ML estimates for real and hypothetical materials

compound & space group & theory & ε$_s$ \\
\hline
Sr$_2$Sb$_2$O$_2$Te$_3$ & C2/m & ML-r²SCAN and r²SCAN+rVV10 & 84 \\
Li2Cu(NO3)4 & P-1 & ML-r²SCAN and HSE06 & 4.90 \\